Estimated by a model fitted to DFT

According to estimated r²SCAN+rVV10, Co(0001) on PbWO4(001) (scheelite structure) (remark: this method failed a lab check: a work of adhesion's change between two substrates) has a reversible work per unit area to separate the interface into two free surfaces of 0.9 J m⁻².

At the estimated r²SCAN+rVV10 level, P63/mmc CrSb(10-10) on R-3m RbSmSe2(10-11) (remark: this method failed a lab check: work of separation) shows a work per unit area to separate the interface into two free surfaces of 0.5 J m⁻².

At the estimated r²SCAN+rVV10 level, La(111) bonded to WB(112) (α-MoB type) (remark: this method has passed no lab check, and failed one on pairs that react) shows a reversible work per unit area to separate the interface into two free surfaces of 3.2 J m⁻².

According to estimated r²SCAN+rVV10, monoclinic CuAl(001)/tetragonal SrGa₄(112) has a work per unit area to separate the interface into two free surfaces of 2.1 J m⁻².